Estimated by a model fitted to DFT

4H-silicon carbide [P6$_{3}$mc], diffusion of interstitial Hf, q=+2; ML-estimated HSE06; migration barrier 2.37 eV